Machine-learning estimates, not calculations

Within ML-r2SCAN+rVV10, I-42d CuInSe2(101) on I-42d ZnGeAs2(101) is found to have an interface separation energy of 0.87 J/m2. a film of Na (110) on Ti-terminated Ti₅Si₃ (0001) was studied in ML-r2SCAN+rVV10 (remark: this method has passed no lab check, and failed one on pairs that react), where its work of interfacial separation per unit area equals 1.09 J/m2. P4/mmm FePt(001) on P63/mmc La(0001) was studied in ML-r2SCAN+rVV10, where its interface separation energy equals 3.55 J/m2. Y₅Ge₃ (101̄0) (P6₃/mcm) on TaN (112̄0) (P6̄2m) was studied in ML-r2SCAN+rVV10, where its interface separation energy equals 3.2 J/m2. Within ML-r2SCAN+rVV10, Ta₅N₆ (101̄0) (P6₃/mcm) on YAg (110) (Pm3̄m) is found to have an interface separation energy of 3.19 J/m2. Within ML-r2SCAN+rVV10, Pbca HfO2(010) on I4/mmm Ba2ZrS4(001) is found to have an interface separation energy of 1.16 J/m2. Within ML-r2SCAN+rVV10, Pm-3m YbIn(100) on Fm-3m ScS(100) is found to have an interface separation energy of 1.39 J/m2. Within ML-r2SCAN+rVV10, Pm-3m Fe4N(111) on R-3m TlBiTe2(01-12) (remark: this method failed a lab check: work of separation) is found to have an interface separation energy of 1.74 J/m2. Within ML-r2SCAN+rVV10, PtAl (100) (P2₁3) on Si₃Ge (110) (P4̄m2) [diamond structure (100)] (remark: this method failed a lab check: work of separation) is found to have an interface separation energy of 2.19 J/m2. Within ML-r2SCAN+rVV10, Pm (0001) (P6₃/mmc) on BeO₂H₂ (001) (P2₁2₁2₁) (remark: this method failed a lab check: work of separation) is found to have an interface separation energy of 0.88 J/m2. WSe₂ (0001) (P6₃/mmc) on BaCu₂O₂ (100) (I4₁/amd) was studied in ML-r2SCAN+rVV10, where its interface separation energy equals 0.57 J/m2. Mg(0001) on PbWO4(101) (scheelite structure) was studied in ML-r2SCAN+rVV10 (remark: this method failed a lab check: a work of adhesion's change between two substrates), where its work of interfacial separation per unit area equals 0.55 J/m2. Within ML-r2SCAN+rVV10, Pnnm FeAs2(001) on F-43m ZnS(110) is found to have an interface separation energy of 1.01 J/m2. Within ML-r2SCAN+rVV10, a film of Ir (001) on Nb-terminated Nb₂AlC (0001) (remark: this method has passed no lab check, and failed one on pairs that react) is found to have a work of interfacial separation per unit area of 7.04 J/m2. Within ML-r2SCAN+rVV10, V₃Sb (100) (Pm3̄n) on NbAs (103) (I4₁md) is found to have an interface separation energy of 2.94 J/m2. Within ML-r2SCAN+rVV10, Zr (0001) (P6₃/mmc) on MoC (112̄0) (P6̄m2) is found to have an interface separation energy of 4.75 J/m2. Within ML-r2SCAN+rVV10, TiSi (210) (Pnma) on Co (111) (Fm3̄m) is found to have an interface separation energy of 3.87 J/m2. Within ML-r2SCAN+rVV10, P-6m2 ZrTe(11-20) on I-42d AgAlTe2(103) (remark: this method failed a lab check: work of separation) is found to have an interface separation energy of 1.1 J/m2. Within ML-r2SCAN+rVV10, Co₂MnAl (100) (Fm3̄m) on BaSnO₃ (110) (Pm3̄m) (remark: this method failed a lab check: work of separation) is found to have an interface separation energy of 2.63 J/m2. Within ML-r2SCAN+rVV10, I4/mcm Ta2B(101) on I4/mmm La2BiO2(101) is found to have an interface separation energy of 2.64 J/m2. MnSb (101̄0) (P6₃/mmc) on NiAl (110) (Pm3̄m) was studied in ML-r2SCAN+rVV10, where its interface separation energy equals 2.02 J/m2. Within ML-r2SCAN+rVV10, Pd (100) (Fm3̄m) on Pt (110) (Fm3̄m) is found to have an interface separation energy of 3.58 J/m2. Within ML-r2SCAN+rVV10, CsBr (110) (Pm3̄m) on CuGaTe₂ (110) (I4̄2d) is found to have an interface separation energy of 0.24 J/m2. YCuS₂ (100) (Pnma) on BaO₂ (001) (I4/mmm) was studied in ML-r2SCAN+rVV10, where its interface separation energy equals 0.61 J/m2. Ni₃S₂ (011̄2) (R32) on PtSi (011) (Pnma) was studied in ML-r2SCAN+rVV10, where its interface separation energy equals 2.54 J/m2. NiSi₃P₄ (102) (I4̄2m) on ZrO₂ (100) (Pca2₁) was studied in ML-r2SCAN+rVV10, where its interface separation energy equals 1.05 J/m2. Within ML-r2SCAN+rVV10, AgGaTe₂ (110) (I4̄2d) on FeF₂ (101) (P4₂/mnm) is found to have an interface separation energy of 0.43 J/m2. Within ML-r2SCAN+rVV10, ZrSi₂ (010) (Cmcm) on Cu₂ZnSnSe₄ (001) (I4̄) (remark: this method failed a lab check: work of separation) is found to have an interface separation energy of 2.56 J/m2. BaNb₄O₆ (100) (P4/mmm) on ZrNi₃ (101̄0) (P6₃/mmc) was studied in ML-r2SCAN+rVV10, where its interface separation energy equals 3.25 J/m2. Fm-3m Co(110) on P21/m TaS3(10-2) was studied in ML-r2SCAN+rVV10, where its interface separation energy equals 2.09 J/m2. PrCd (110) (Pm3̄m) on Na (100) (Im3̄m) was studied in ML-r2SCAN+rVV10, where its interface separation energy equals 0.78 J/m2. Within ML-r2SCAN+rVV10, Ir₃Si (110) (I4/mcm) on Ag₃AsSe₃ (112̄0) (R3c) (remark: this method failed a lab check: work of separation) is found to have an interface separation energy of 2.31 J/m2.